Neural-network predictions for known or invented materials (not simulated directly):

BaLaGaO$_{4}$ [#19], (0 1 1) facet, from the bulk band edges by ML-r2SCAN => ionization energy 5.05 eV
FrSbF$_{6}$ [#148], (2-1-13) facet by ML-r2SCAN+rVV10 => surface energy 0.19 J/m²
In2NiAgC [P4/mmm] by ML-r2SCAN => shear modulus 47.7 GPa
Fe$_{39}$Al$_{23}$Nb$_{21}$B$_{17}$ glass by ML-r2SCAN (remark: a learned potential made the glass) => density 6.40 g/cm³